Estimated by a model fitted to DFT

theta-Al₂O₃, Lu_Al-V_O pair by ML-estimated HSE06 (remark: shallow levels aren't counted) -> (0/2+) level relative to the valence band maximum 3.37 eV
alpha-quartz O₂Si [P3₂21, #154], F_O-S_O pair by ML-estimated HSE06 -> complex binding energy (energy released on pairing) for Fermi level in the middle of the gap 0.59 eV
GaInO₄Zn [P2/m, #10], F_O-Ta_In pair, ordered alloy phase by ML-HSE06 -> complex binding energy (energy released on pairing) for F_O⁺ + Ta_In²⁺ -> (F_O–Ta_In)³⁺ -0.61 eV
cubic diamond (C), Ge_C-Mo_C pair by ML-HSE06 (remark: shallow levels aren't counted) -> (0/+) level relative to the valence band maximum 3.22 eV
hexagonal GaN, Mo_Ga-Hᵢ pair by ML-estimated HSE06 -> complex binding energy (energy released on pairing) for Fermi level in the middle of the gap -0.02 eV
monoclinic ZrO2 [P21/c], interstitial C next to interstitial F by estimated HSE06 -> complex binding energy (energy released on pairing) for Cᵢ⁰ + Fᵢ⁻ -> (Cᵢ–Fᵢ)⁻ 0.55 eV
3C-GaP, Se_P-V_P pair by ML-HSE06 -> complex binding energy (energy released on pairing) for Se_P⁺ + V_P⁺ -> (Se_P–V_P)²⁺ -0.11 eV
HfO2 [P21/c], Si migration by the interstitial mechanism, monoclinic, charge +2 by ML-estimated HSE06 -> migration barrier 2.66 eV
diamond-cubic Ge [Fd-3m], Al on Ge's site next to interstitial Cl by surrogate HSE06 -> complex binding energy (energy released on pairing) for neutral pair from neutral constituents 1.53 eV
h-BN [P6₃/mmc, #194], Ni_B-Nᵢ pair by ML-predicted HSE06 -> complex binding energy (energy released on pairing) for Fermi level at the conduction band minimum -1.08 eV
cubic SeZn, Lu_Zn-Mo_Zn pair by ML-HSE06 -> complex binding energy (energy released on pairing) for Lu_Zn⁺ + Mo_Zn⁺ -> (Lu_Zn–Mo_Zn)²⁺ -0.18 eV
zinc-blende AsGa [F4̄3m, #216], As_Ga-Sn_Ga pair by ML-estimated HSE06 -> complex binding energy (energy released on pairing) for Fermi level in the middle of the gap -0.07 eV